Predictions of a model fitted to DFT for materials that may not exist (not first-principles results):

[ML-r2SCAN] Sr3Sn4Te4Se7 (space group Cmc21), temperature: 300: isotopically pure average lattice thermal conductivity at 300 K (r2SCAN, BTE) = 0.40 W/mK
[ML-r²SCAN+rVV10] tetragonal V2ZnTl2O7 (space group P-42_1m), temperature: 300: isotopically pure average lattice thermal conductivity at 300 K (r2SCAN, BTE) = 0.67 W/mK
[ML-r2SCAN] monoclinic AlNi2LiS4 (space group P2_1/c): isotopically pure average lattice thermal conductivity at 300 K (r2SCAN, BTE) = 5.7 W/mK
[ML-r²SCAN+rVV10] orthorhombic Ba2GeSiP4 (space group Fddd): isotopically pure average lattice thermal conductivity at 300 K (r2SCAN, BTE) = 1.60 W/mK
[ML-r2SCAN] orthorhombic PtRbCs3Te (space group Pmc2_1): isotopically pure average lattice thermal conductivity at 300 K (r2SCAN, BTE) = 0.35 W/mK
[ML-r2SCAN] rhombohedral Zn4GeSiS4 (space group R3m): isotopically pure average lattice thermal conductivity at 300 K (r2SCAN, BTE) = 21.7 W/mK
[ML-r²SCAN+rVV10] trigonal SnSbTeSeI (space group P321), T/K = 300: lattice thermal conductivity κ_pure of isotopically pure material = 0.71 W/mK
[ML-r²SCAN+rVV10] monoclinic Sn4TeS3 (space group Pc), temperature: 300: isotopically pure average lattice thermal conductivity at 300 K (r2SCAN, BTE) = 1.22 W/mK